Estimated by a model fitted to DFT

ZrO2, Re(i) in charge state +3, monoclinic / ML-r2SCAN / migration barrier 2.98 eV